Machine-learning estimates, not calculations

GeO2, interstitial Pt atom with charge +2, rutile
functional: surrogate r2SCAN
migration barrier: 1.27 eV

sphalerite-type CdTe, Ge_Cd-H_i pair
functional: ML-predicted HSE06
binding energy at E_F = mid-gap: 0.6 eV

β-Ga2O3, nearest-neighbor pair of a vacancy on the gallium site and molybdenum in place of one gallium atom
functional: ML-HSE06
binding energy for Mo_Ga(+2) + v_Ga(0) → Mo_Ga–v_Ga(+2): 1.69 eV

germanium, interstitial carbon beside an aluminum atom occupying a germanium site
functional: ML-estimated HSE06
binding energy (positive if they attract) (Al_Ge(-1) + C_i(+1) + h⁺ → Al_Ge–C_i(+1)): 0.98 eV

SnO, C interstitial carrying total charge 0, tetragonal
functional: surrogate r2SCAN
kinetic barrier to long-range diffusion: 1.38 eV

α-quartz SiO2, C_int in the +2 charge state
functional: ML-HSE06
migration enthalpy: 1.48 eV

4H-SiC, interstitial F next to Sc on the C sublattice
functional: estimated HSE06
binding energy of the complex formed via Sc_C(+1) + F_i(+1) → Sc_C–F_i(+2): 1.97 eV

A-type La2O3, Li interstitial as a nearest neighbour of a single H interstitial
functional: surrogate HSE06
fixed-charge binding energy for H_i(-1) + Li_i(-1) → H_i–Li_i(-2): 0.01 eV

crystalline InGaZnO4, with Ga and Zn ordered in rows, substitutional As on the O site next to the O vacancy
functional: surrogate HSE06
complex binding energy with E_F at mid-gap: 0.56 eV

hafnon, HfSiO4, nearest-neighbor pair of a phosphorus atom occupying a silicon site and gallium in place of one hafnium atom
functional: surrogate HSE06
remark: shallow levels aren't counted
energy of the 0/-2 transition below the conduction band bottom: 1.4 eV

wurtzite GaN (space group P63mc), nearest-neighbor pair of hafnium on the gallium site and arsenic substituting for gallium
functional: surrogate HSE06
remark: shallow levels aren't counted
ε(+3/+1) referenced to the valence band edge: 1.88 eV

B4 zinc oxide, complex of a Sr-on-Zn substitution and a vanadium interstitial defect
functional: estimated HSE06 hybrid DFT
remark: shallow levels aren't counted
triple donor level (+3/+2) above Ev: 1.21 eV

m-HfO2, As on Hf's site next to Si on O's site
functional: estimated HSE06
binding energy at E_F = the host's own trapped hole's level: -0.41 eV

bixbyite In2O3, nearest-neighbor pair of substitutional Na on the In sublattice and Mg substituting for In
functional: surrogate HSE06
binding energy (positive if they attract) (Mg_In(0) + Na_In(0) → Mg_In–Na_In(0)): 1.22 eV

wurtzite AlN (space group No. 186), defect pair of a Zr-on-Al substitution and an interstitial vanadium atom
functional: ML-predicted HSE06
pairing energy (Zr_Al• + vanadium_i••• -> (Zr_Al–vanadium_i)••••, isolated defects minus complex): -1.39 eV

ZnTe (space group F-43m), one Re atom in place of a host Zn atom and Sn on the Zn sublattice on neighbouring sites
functional: ML-estimated HSE06
remark: shallow levels aren't counted
transition level above valence band (+2/+1): 0.64 eV